Estimates for ideal, clean interfaces

* Al(001)/KMgF3(110) (cubic perovskite structure): estimated r²SCAN+rVV10 (remark: this method failed a lab check: a work of adhesion's change between two substrates) interface separation energy 0.58 J m-2
* SrPd5(10-10)/PbBrF(001): estimated r²SCAN+rVV10 (remark: this method failed a lab check: work of separation) work of separation per unit area 0.8 J m-2
* Ni2Si(100)/TiAl3(101): estimated r²SCAN+rVV10 work of separation per unit area 4.31 J m-2
* P63/m Ti3Se4(10-10) on R-3 Mo3Te4(01-12): estimated r²SCAN+rVV10 work of separation per unit area 1.28 J m-2
* PtAl(100)/BAs(100): estimated r²SCAN+rVV10 (remark: this method failed a lab check: work of separation) work of separation per unit area 1.81 J m-2
* AlInAs2(001) [zincblende (100)]/ScNiSb(110): estimated r²SCAN+rVV10 work of separation per unit area 1.12 J m-2
* LaGa2(10-12)/FeGa3(001): estimated r²SCAN+rVV10 (remark: this method failed a lab check: work of separation) work of separation per unit area 2.37 J m-2
* Pnma NiSi(011) on C2/m MgV2O6(001): estimated r²SCAN+rVV10 (remark: this method failed a lab check: work of separation) work of separation per unit area 1.09 J m-2
* YB4(100)/CaAgP(10-10): estimated r²SCAN+rVV10 (remark: this method failed a lab check: work of separation) work of separation per unit area 3.31 J m-2
* Ca(110)/BaTi2O5(10-1): estimated r²SCAN+rVV10 (remark: this method failed a lab check: work of separation) work of separation per unit area 2.34 J m-2
* Cmcm CaTi2O4(010) on Pm-3m Ti3AlC(111): estimated r²SCAN+rVV10 work of separation per unit area 3.79 J m-2
* Mo2C(101)/NbO2(100): estimated r²SCAN+rVV10 (remark: this method failed a lab check: work of separation) work of separation per unit area 2.36 J m-2
* YB2(10-11)/WSi2(001): estimated r²SCAN+rVV10 work of separation per unit area 2.85 J m-2
* NiAl(110)/Nb5Si3(110): estimated r²SCAN+rVV10 work of separation per unit area 3.56 J m-2
* rhombohedral GeTe(11-20)/KAuO2(010): estimated r²SCAN+rVV10 work of separation per unit area 0.27 J m-2
* I41/amd YSi2(103) on R-3m Ca2PI(10-14): estimated r²SCAN+rVV10 (remark: this method failed a lab check: work of separation) work of separation per unit area 0.64 J m-2